{"formula": "trigonal PtSe2(0001) contact to B1 LiF(100)", "xc": "ML-r2SCAN+rVV10 with HSE06 band edges", "remark": "this method failed a lab check", "Schottky barrier height for electrons [eV]": 5.58}